Rough figures, taken from calculations and perturbed at random.

Next is a complex of F at the O position and F at the O position (FO–FO) in zincite (ZnO), where approximate PBE0 puts the binding energy of the complex ((F_O-F_O)[2+] formed from F_O[+] + F_O[+], isolated defects minus complex) at about -1.21 eV.
Approximate HSE06+SOC puts the electron injection barrier shift for a-Ti0.50Si0.50/Si (contact sample 22, dopant: B_Si, plane 3, site 2, NN: 4 Si) at about 0.72 eV.
The approximate HSE06 functional places the (+/0) level relative to the valence band maximum for Na on Ca's site next to interstitial F in CaF2 (Fm-3m) at 0.6 eV.
In approximate r2SCAN, the (0/−) level relative to the valence band maximum associated with a complex of Nb at the Mo position and F at the S position (NbMo–FS) in 2H-MoS2 is 1.23 eV.
Next is monolayer WTeSe stacked on monolayer PtSSe (remark: this method failed a lab check: barrier for holes), where approximate r²SCAN+rVV10 with HSE06 band edges puts the hole barrier from the bottom layer into the top layer at about -0.47 eV.
